Machine-learning estimates, not calculations

LaTe(100) on Nb₃Pt(100) / surrogate r2SCAN+rVV10 / work of separation (WoS) 2.07 J m-2
Os(0001) on Cs₂PbCl₆(111) / surrogate r2SCAN+rVV10 (remark: this method failed a lab check: work of separation) / work of separation (WoS) 1.56 J m-2
Yb(110) on TaC(100) / surrogate r2SCAN+rVV10 / work of separation (WoS) 1.77 J m-2
TiSi₂(111) [Fddd] on NdSF(001) / surrogate r2SCAN+rVV10 (remark: this method failed a lab check: work of separation) / work of separation (WoS) 0.71 J m-2
Li₃P(101̄0) on LiCoO₂(101̄4) / surrogate r2SCAN+rVV10 / work of separation (WoS) 0.82 J m-2
P4/nmm ZrSiS(001) on P-3m1 BaMg2Sb2(0001) / surrogate r2SCAN+rVV10 (remark: this method failed a lab check: work of separation) / work of separation (WoS) 0.45 J m-2
Im-3m Fe(110) on Pmc21 AlGaN2(010) [wurtzite (10-10)] / surrogate r2SCAN+rVV10 (remark: this method failed a lab check: work of separation) / work of separation (WoS) 2.44 J m-2
ZnTe(110) on BaHCl(001) / surrogate r2SCAN+rVV10 / work of separation (WoS) 0.18 J m-2
AuSn(101̄0) on FePt(101) / surrogate r2SCAN+rVV10 / work of separation (WoS) 2.21 J m-2
W₅Si₃(110) on RbLaS₂(101̄1) / surrogate r2SCAN+rVV10 (remark: this method failed a lab check: work of separation) / work of separation (WoS) 0.89 J m-2
ScAuSn(110) on hexagonal BN(0001) / surrogate r2SCAN+rVV10 / work of separation (WoS) 0.38 J m-2
P63/mcm Y5Si3(10-10) on Fm-3m Yb(110) / surrogate r2SCAN+rVV10 / work of separation (WoS) 1.73 J m-2